Surrogate-model predictions

formula & symmetry & case & functional & remark & result \\
\hline
WC-type TaN & - & Cd–vacancy pair moving on the N sublattice & estimated r2SCAN & - & migration barrier 4.7 eV \\
cuprite Cu2O & - & F_O–La_Cu & estimated HSE06 & shallow levels aren't counted & trap level Et − Ev (0/-) 2 eV \\
rutile SnO2 & - & Ga_Sn–Mg_Sn & surrogate HSE06 & - & pair binding energy (energy cost of separating the pair) for Ga_Sn (q = -1) + Mg_Sn (q = -1) → (Ga_Sn–Mg_Sn) (q = -2) 0.09 eV \\
GaP & - & Ca_Ga–Mn_Ga & ML-estimated HSE06 & shallow levels aren't counted & trap level Et − Ev (-/2-) 1.07 eV \\
monoclinic HfO2 & P21/c & Ba on Hf's site next to Sr on Hf's site & ML-HSE06 & - & pair binding energy (energy cost of separating the pair) for neutral defects 1.71 eV \\
GaN & P63mc & Bi migration by the interstitial mechanism, wurtzite, charge -1 & estimated r2SCAN & - & migration barrier 1.46 eV \\
ZnO & - & Ba_Zn–H_i & ML-HSE06 & - & pair binding energy (energy cost of separating the pair) for p-type limit, EF = Ev 0.28 eV \\
HfZrO4 & No. 7 & B_Hf–W_Zr, chemically ordered alloy & ML-predicted HSE06 & shallow levels aren't counted & trap level Et − Ev (-/2-) 4.88 eV \\
bulk 2H-WS2 & - & interstitial Be diffusion, q=+2 & estimated r2SCAN & - & migration barrier 0.65 eV \\
cubic Y2O3 & - & Ge_Y–Fe_i & estimated HSE06 & shallow levels aren't counted & trap level Et − Ev (-/2-) 5.02 eV \\
rutile GeO2 & - & Fe_Ge–Fe_Ge & surrogate HSE06 & - & pair binding energy (energy cost of separating the pair) for EF = Ev + Eg/2 -0.09 eV \\
Ge & - & B_Ge–K_i & ML-predicted HSE06 & - & pair binding energy (energy cost of separating the pair) for p-type limit, EF = Ev 0.29 eV \\
3C-SiC & F-43m & S on C's site next to interstitial Co & estimated HSE06 & - & pair binding energy (energy cost of separating the pair) for neutral defects -0.57 eV \\
monoclinic ZrO2 & - & As_O–W_Zr & estimated HSE06 & shallow levels aren't counted & trap level Et − Ev (4+/3+) 1.71 eV \\
AlN & - & Sn_Al–V_N & ML-HSE06 & - & pair binding energy (energy cost of separating the pair) for Sn_Al (q = -1) + V_N (q = -1) → (Sn_Al–V_N) (q = -2) 2.97 eV \\
α-Al2O3 & - & Li-for-Al substitution paired with the vanadium interstitial & surrogate HSE06 & - & pair binding energy (energy cost of separating the pair) for Li_Al (q = -2) + vanadium_i (q = 0) → (Li_Al–vanadium_i) (q = -2) 0.47 eV \\